Surrogate-model predictions

crystal & method & remark & interfacial work of separation [J m⁻²] \\
\hline
hexagonal MoS$_{2}$(0001) on a rutile CoF$_{2}$(101) substrate & ML-estimated r2SCAN+rVV10 & - & 0.34 \\
cubic LiZn(110) on a cubic Nb$_{3}$Al$_{2}$C(110) substrate & ML-estimated r2SCAN+rVV10 & - & 2.73 \\
rock-salt TbAs(100) on a rhombohedral AlF$_{3}$(10$\bar{1}$4) substrate & ML-estimated r2SCAN+rVV10 & this method failed a lab check: work of separation & 0.78 \\
L12 VIr$_{3}$(111) on an orthorhombic Co$_{2}$Si(001) substrate & ML-estimated r2SCAN+rVV10 & - & 4.8 \\
orthorhombic ZrTe$_{5}$(010) on a cubic Ge(111) substrate & ML-estimated r2SCAN+rVV10 & this method failed a lab check: work of separation & 0.62 \\
Pm-3m Ni3Si(111) on Pm-3m LaPd3(111) & ML-estimated r2SCAN+rVV10 & - & 3.05 \\
orthorhombic BaSiN$_{2}$(010) on a monoclinic Pb$_{2}$O$_{3}$(100) substrate & ML-estimated r2SCAN+rVV10 & - & 0.87 \\
Pm-3m PrCd(100) on I4/mcm Ta5Ge3(110) & ML-estimated r2SCAN+rVV10 & - & 2.95 \\
tetragonal TiSb$_{2}$(110) on a tetragonal Hf$_{3}$Ge$_{2}$(110) substrate & ML-estimated r2SCAN+rVV10 & - & 2.79 \\
AgMg(110) on top of La-terminated La$_{2}$SiO$_{5}$(010) (X1 oxyorthosilicate type) & ML-estimated r2SCAN+rVV10 & this method failed a lab check: a work of adhesion's change between two substrates & 0.89 \\
rhombohedral GeTe(11$\bar{2}$0) on a tetragonal SnO$_{2}$(101) substrate & ML-estimated r2SCAN+rVV10 & - & 0.79 \\
WC-type MoP(10$\bar{1}$0) on a tetragonal Zr$_{9}$S$_{2}$(001) substrate & ML-estimated r2SCAN+rVV10 & - & 3.96 \\